These calculated values have been blurred a little, so none is exact

1. baddeleyite-type HfO2, 1NN complex of Mg on the Hf sublattice with Si substituting for Hf: approximate HSE06 (remark: the host may rearrange around Mg_Hf–Si_Hf(0)) transition level above valence band (0/-2) 1 eV